{"compound": "Sr2AgGa3Al4", "space_group": "P-4m2", "method": "ML-r2SCAN", "formation energy per atom [eV atom⁻¹]": -0.39}
{"compound": "monoclinic Ba4Al4InSe11", "space_group": "P21/c, no. 14", "method": "ML-HSE06", "ε_inf": 5.47}
{"compound": "hexagonal aluminum arsenite (0001) surface", "space_group": "P6322, no. 182", "method": "ML-r2SCAN+U", "γ_surf [J m⁻²]": 0.03}
{"compound": "Cu2ZnSnTe2S2", "space_group": "C2", "system": "S vacancy, in the growth that favours it most", "method": "ML-r2SCAN+rVV10 with HSE06 band edges", "remark": "further charges may be stable", "defect formation energy at mid-gap [eV]": 1.17}